# Properties predicted by machine learning (not first-principles results)

ML-r²SCAN predicts that a ZrCu5/3C-SiC(001) stack has an interface energy of 1.50 J/m².